Estimates, from a fitted model

Typical ML-estimated electron effective mass m_e* of Cu3Se9GeP2: 0.66 m₀